At the ML-r2SCAN meta-GGA level, the (0001) facet of trigonal palladium(II) metaarsenate [P-31m, #162] shows an ionization potential of 5.88 eV. At the ML-r2SCAN meta-GGA level, the (10-10) facet of trigonal Bi2Li8P4S15 [P-3m1, #164] shows an ionization potential of 5.69 eV. According to ML-r2SCAN meta-GGA, the (11-2) facet of monoclinic AgCl3NaRb [P21/m, #11] has an ionization potential of 5.57 eV. At the ML-r2SCAN meta-GGA level, the (110) facet of cubic CuNa2Sb [F-43m, #216] shows an ionization potential of 2.84 eV. According to ML-r2SCAN+rVV10, the (001) facet of tetragonal As2Mg4O [I4/mmm, #139] has an ionization potential of 4.31 eV. At the ML-r2SCAN meta-GGA level, the (110) surface of Sr16SnGe15O48 [Fm-3m] shows an ionization potential of 6.40 eV. At the ML-r2SCAN meta-GGA level, the (11-20) surface of Ba5TeSe4 [R3m] shows an ionization potential of 4.38 eV. According to ML-r2SCAN meta-GGA, the (11-22) facet of hexagonal barium dioxide [P-6m2, #187] has an ionization potential of 3.23 eV. At the ML-r2SCAN meta-GGA level, the (100) facet of orthorhombic AlAu2Cl4In [I222, #23] shows an ionization potential of 6.29 eV. At the ML-r2SCAN+rVV10 level, the (130) facet of orthorhombic tricalcium borate [Pnnm, #58] shows an ionization potential of 5.20 eV. According to ML-r2SCAN meta-GGA, the (111) facet of cubic calcium dibromide [Pa-3, #205] has an ionization potential of 7.35 eV. According to ML-r2SCAN meta-GGA, the (010) facet of orthorhombic Be3N4W [Pmn21, #31] has an ionization potential of 6.29 eV. At the ML-r2SCAN meta-GGA level, the (001) facet of orthorhombic BGaO4Zn [Pnma, #62] shows an ionization potential of 6.62 eV. At the ML-r2SCAN meta-GGA level, the (010) facet of orthorhombic Gd2O4Sr [Pnma, #62] shows an ionization potential of 4.24 eV. According to ML-r2SCAN+rVV10, the (11-20) surface of ZrOsP8F24 [R3m] has an ionization potential of 5.95 eV. According to ML-r2SCAN meta-GGA, the (131) facet of beta-copper diarsenate has an ionization potential of 7.32 eV.